## BiAl₅Si₂Te₄ [C2/m, No. 12]
ML-r2SCAN+D4 results
ΔEf: -0.27 eV per atom

## MgHgZn₂Se₄ [I4̄2m, No. 121]
ML-r2SCAN+rVV10 results
ΔEf: -0.83 eV per atom